# Learned estimates of DFT results for possibly hypothetical materials

TiPdB4 (space group P6/mmm), (0001) surface
functional: ML-r²SCAN
work function: 4.52 eV

GeS2 (space group Fdd2, orthorhombic), Sb on the Ge site (Sb_Ge)
functional: ML-DD-RSH-CAM
remark: further charges may be stable
(1+/0) level relative to the valence band maximum: 2.35 eV

Ca3Mg2Al (space group P4/mmm)
functional: ML-r²SCAN
K_0: 29.9 GPa

Na2Te(111) [Fm-3m]/Ge(111) [Fd-3m] heterojunction, fit 2
functional: ML-r2SCAN+rVV10 with HSE06 band edges
VBO (Na2Te relative to Ge): -1.69 eV

Sm2Sc4P6Pd3 (space group P2/m)
functional: ML-r²SCAN
remark: 4f levels left out
estimated E_gap: 0.00 eV

LaMn2B2 (space group P1, triclinic)
functional: ML-r²SCAN
K_0: 90 GPa

HgCu2Rb4O4 (space group Pbam, orthorhombic), neutral Cu vacancy defect (v_Cu), Cu-rich regime
functional: ML-r2SCAN+U
formation energy: 1.74 eV

amorphous Zr0.49La0.41Si0.05Hf0.05O1.795
functional: ML-r2SCAN with HSE06's shift
remark: a learned potential made the glass; this method failed a lab check
estimated E_g (Tauc): 5.26 eV

Pt2CoVZr5 (space group P4/mmm, tetragonal)
functional: ML-r²SCAN
modulus of rigidity (G): 47.0 GPa

CaHfAs2O8 (space group I-4m2, tetragonal), (1 0 0) surface plane, from the bulk band edges
functional: ML-HSE
E_vac − E_VBM: 9.08 eV

Sr11Sb16Pt2Rh6 (space group P2/m, monoclinic), neutral Rh vacancy defect (v_Rh), Rh-rich regime
functional: ML-r2SCAN+rVV10
formation energy: 0.86 eV

Re(0001)/zinc blende-structured SiC(110)
functional: ML-r2SCAN+rVV10 with HSE06 band edges
n-type Schottky barrier: 0.61 eV

RhTi3Zn (space group Cmcm)
functional: ML-r²SCAN
plasma energy ħω_p: 2.65 eV

amorphous Ga0.18Ge0.12Se0.7
functional: ML-r²SCAN
remark: a learned potential made the glass
dielectric constant κ (static): 10.1

1L GeSe supported on In(101)
functional: ML-r2SCAN+rVV10
unrelaxed W_sep: 0.54 J/m^2

Zr (space group P63/mmc, hexagonal), isolated Al solute atom
functional: ML-r²SCAN
E_sol relative to the pure solute element: -0.83 eV

Rh in Ta at 600 K
functional: ML-r²SCAN
grain boundary segregation free energy: -0.60 eV

Zn2Pt6Li (space group P42/mnm, tetragonal), (2 1 1) surface plane
functional: ML-r2SCAN+rVV10
surface energy γ: 1.94 J/m^2

Zn3Zr deposited on amorphous Al2O3
functional: ML-r²SCAN
remark: a learned potential made the glass; this method failed a lab check
effective work function of the metal on the dielectric: 3.78 eV

YSi2(10-10) [P6/mmm] contact to RuGe(100) [P213]
functional: ML-r2SCAN+rVV10 with HSE06 band edges
remark: this method failed a lab check
n-type Schottky barrier: 0.33 eV

MgTi2O5(001) [Cmcm]/Mg2Si(111) [Fm-3m]
functional: ML-r2SCAN+rVV10
remark: this method failed a lab check
interfacial work of separation: 1.17 J/m^2

Zn0.8125Mg0.1875S0.3125Se0.6875/GaP heterojunction, (001) orientation, at the in-plane lattice constant of In0.0625Al0.9375P
functional: ML-HSE06+SOC
remark: this method failed a lab check
CBO (GaP relative to Zn0.8125Mg0.1875S0.3125Se0.6875): 0.09 eV

Sc6RuMo5 (space group Cmmm)
functional: ML-r²SCAN
plasma energy ħω_p: 4.22 eV

bilayer CeBr2
functional: ML-r2SCAN+rVV10
remark: this method failed a lab check
work of adhesion: 0.203 J/m^2